Approximate values from a learned model for real and hypothetical materials

Within ML-HSE06, C$_{22}$H$_{17}$N (space group C2) is found to have an electronic permittivity of 2.99.
Within ML-r2SCAN+U and HSE06, FeNbF$_{6}$ (space group R$\bar{3}$) is found to have an electronic permittivity of 2.48.
Within ML-HSE06, Ba3SiO5 (space group Pm) is found to have an electronic permittivity of 3.23.
Within ML-r2SCAN, InBS3 (space group P61) is found to have an electronic permittivity of 5.55.
Mg$_{7}$In$_{2}$Hg$_{3}$Se$_{8}$S$_{2}$ (space group P3c1) was studied in ML-r2SCAN+rVV10 and HSE06, where its electronic permittivity equals 6.13.
Within ML-r2SCAN, Cs$_{4}$AtBr$_{3}$ (space group Cmmm) is found to have an electronic permittivity of 2.61.
Gd$_{2}$Zr$_{2}$O$_{7}$ (space group Cm) was studied in ML-r2SCAN and HSE06, where its electronic permittivity equals 4.06.
Within ML-HSE06, CrSb$_{3}$(PO$_{4}$)$_{6}$ (space group R3) is found to have an electronic permittivity of 2.75.